Estimates, from a fitted model

# ML-estimated band gap [eV]; ML-estimated volume modulus [GPa]
RbGeTa0.85Nb0.15S5 | 1.79, 26
SrBr0.2Cl1.8 | 7.16, 36
NaFe(IO3)4 | 2.53, 47
AlC3S2Br0.4NCl4.6 | 3.67, 9
Tl0.645Al0.615Ge0.38S0.3Se1.7 | 2.17, 22
Zn3As4H20C4N2O12 (C2/c) | 4.52, 20
SmGa0.08B0.92S3 | 2.59, 63
ordered GaSn0.5Ge0.5Se3 | 1.74, 32
TlBr3 | 2.18, 13
MgLaAgSe3 | 2.13, 52
SrCsCO3F | 6.36, 47
diphosphorus trisulfide | 3.11, 14
CsCaAlO3 | 5.78, 79
SrSbF7 | 6.15, 36
Sb2SeOI2 | 1.72, 20
CaCuLaSe3 (Pnma) | 2.03, 51